Estimates, from a fitted model

# ML-estimated temperature of fusion [K]; ML-estimated shear modulus [GPa]; ML-estimated enthalpy of formation ΔH_f [eV per atom]
AlY₃ = 1500 29 -0.31
HgSc₂Se₄ = 1500 21 -1.41
Cd₃Ce = 1200 25 -0.31
Cu₃Pd₂Rb₆F₁₆ = 1100 21 -2.37
Al₉Ta₈Er₂₆ = 1500 41 -0.23
PtInPr = 1800 34 -0.98
PdSrF₄ = 1200 25 -2.86
InZr₂ = 1900 51 -0.39